Calculated results with some random noise added

We ran approximate HSE06 on the nearest-neighbour configuration of one Ge atom in place of a host Si atom and a single H interstitial in 4H-SiC and found that its pair binding energy (Ge_Si(0) + H_i(-1) → Ge_Si–H_i(-1)) is 0.02 eV.